Surrogate-model predictions

## Im-3m K (100)/Fd-3m Si (110) stack
ML-predicted r2SCAN+rVV10 results
remark: this method failed a lab check: work of separation
work of separation: 1.2 J/m²

## Fm-3m TaN (100)/Pnma TiSi (001) stack
ML-predicted r2SCAN+rVV10 results
work of separation: 2.6 J/m²

## P4/nmm CuMnAs (001)/Pbam Y4C5 (010) stack
ML-predicted r2SCAN+rVV10 results
work of separation: 2.6 J/m²

## Fm-3m DyH2(111) on I-42m Cu2HgSiTe4(103)
ML-predicted r2SCAN+rVV10 results
remark: this method failed a lab check: work of separation
work of separation: 1.2 J/m²

## Pnma Pt2Ge3 (100)/I4_1/amd YPO4 (100) stack
ML-predicted r2SCAN+rVV10 results
remark: this method failed a lab check: work of separation
work of separation: 0.7 J/m²

## I-4 Cu2ZnGeTe4(100) on Fm-3m NiO(100)
ML-predicted r2SCAN+rVV10 results
work of separation: 0.6 J/m²

## R-3 Y6WO12 (10-11)/R-3m RbHoSe2 (10-14) stack
ML-predicted r2SCAN+rVV10 results
work of separation: 1.3 J/m²

## Im-3m Ta (110)/I4_1/amd YSi2 (001) stack
ML-predicted r2SCAN+rVV10 results
work of separation: 4.5 J/m²

## Fm-3m TaN(100) on Pa-3 RuSe2(100)
ML-predicted r2SCAN+rVV10 results
remark: this method failed a lab check: work of separation
work of separation: 2.1 J/m²

## Pm-3m TmMg (100)/Pnnm FeP2 (010) stack
ML-predicted r2SCAN+rVV10 results
remark: this method failed a lab check: work of separation
work of separation: 3.3 J/m²

## AgMg(110) on PdCoO2(01−12) (delafossite structure)
ML-predicted r2SCAN+rVV10 results
remark: this method has passed no lab check, and failed one on pairs that react
work of separation: 2.1 J/m²

## I-42d ZnSnSb2 (110)/Fm-3m Mg2Si (110) stack
ML-predicted r2SCAN+rVV10 results
work of separation: 1.5 J/m²

## Pm-3m ZrRu (110)/P6_3/mmc Os (0001) stack
ML-predicted r2SCAN+rVV10 results
work of separation: 4.9 J/m²

## R-3m B13C2 (01-15)/Cmce CoGe2 (110) stack
ML-predicted r2SCAN+rVV10 results
work of separation: 3.1 J/m²

## C2/m CoGe (100)/R-3m B6As (10-11) stack
ML-predicted r2SCAN+rVV10 results
remark: this method failed a lab check: work of separation
work of separation: 2.5 J/m²

## Fm-3m Ag (100)/I4/mcm SrS2 (112) stack
ML-predicted r2SCAN+rVV10 results
remark: this method failed a lab check: work of separation
work of separation: 0.9 J/m²